Surrogate-model predictions

ML-predicted HSE06 run on zinc-blende ZnSe (F-43m), one Te atom in place of a host Se atom as a nearest neighbour of the H_i defect finished: binding energy when E_F lies at the valence band's top = 0.26 eV
ML-HSE06 run on rhombohedral LaAlO3, Mg at a site normally held by La directly beside Ta at a site normally held by La finished: binding energy for E_F pinned at mid-gap = 0.52 eV
ML-estimated HSE06 run on zinc-blende SiGe, complex of the Bi_Ge substitutional defect and Sn at a site normally held by Ge at nearest-neighbour separation, an ordered alloy finished: energy gain upon Bi_Ge(+1) + Sn_Ge(0) → Bi_Ge–Sn_Ge(+1) = -0.03 eV
ML-predicted HSE06 run on 3C-SiC, S_C-Se_C pair finished: binding energy of the complex formed via S_C(+2) + Se_C(+2) + e⁻ → S_C–Se_C(+3) = -1.32 eV
ML-HSE06 run on rutile SnO2, N_O-Li_i complex finished: neutral binding energy = 1.06 eV
ML-estimated HSE06 run on Hf0.5Zr0.5O2 in hafnia's polar orthorhombic form, with Hf and Zr in alternate (001) planes, single Si atom replacing Hf adjacent to In at a site normally held by Hf finished: binding energy of the neutral pair = 0.82 eV
estimated HSE06 run on zinc-blende GaAs, Ba on Ga's site next to Te on As's site finished: energy gain upon Ba_Ga(-1) + Te_As(+1) → Ba_Ga–Te_As(0) = 0.45 eV
surrogate HSE06 run on hafnon, HfSiO4, Zr_Si-Mn_i complex finished: association energy for Zr_Si(0) + Mn_i(0) → Zr_Si–Mn_i(0) = 0.46 eV